Estimates, from a fitted model

For each compound: ML-estimated C11 [GPa]; ML-estimated ΔH_f [eV/atom]
SrCa2Cr2IF11 | 101 -3.44
cubic Ti0.25Ta0.75C0.91 (Fm-3m) | 686 -0.85
Na0.95Rb0.05F | 92 -2.98
Si0.05Al0.95 | 118 -0.06
NbTiMo | 261 -0.12
Fe0.25Mn0.75 | 161 -0.05
SrTe0.19S0.81 | 101 -2.36
Mn3.3Sn0.7 | 126 -0.04